Rough figures, taken from calculations and perturbed at random.

For a system consisting of gallium-site calcium adjacent to gallium-site calcium (Ca_Ga–Ca_Ga) in GaN, the approximate HSE06 metastable trap depth Ec − Et (0/-) is about 2.71 eV.
Applied to C on O's site next to interstitial H in monoclinic ZrO2 (P21/c), approximate HSE06 gives the metastable trap depth Ec − Et (2+/+) as about 2.8 eV.
With approximate HSE06, the metastable trap depth Ec − Et (+/0) for phosphorus-site nitrogen adjacent to phosphorus-site tellurium (N_P–Te_P) in GaP is about 0.43 eV.
The approximate HSE06 functional places the metastable trap depth Ec − Et (+/0) for antisite oxygen on the nitrogen sublattice (O_N) in sinoite (Si2N2O) at 1.94 eV.
Approximate HSE06 predicts the metastable trap depth Ec − Et (+/0) for zirconium-site calcium adjacent to interstitial hydrogen (Ca_Zr–H_i) in monoclinic ZrO2 (P21/c) (remark: the host may rearrange around Ca_Zr–H_i(+1)) to be 3.8 eV.
